Neural-network predictions for materials that may not exist

ML-r2SCAN run on Sr2In15Sn2 (R-3m) finished: formation energy = -0.15 eV per atom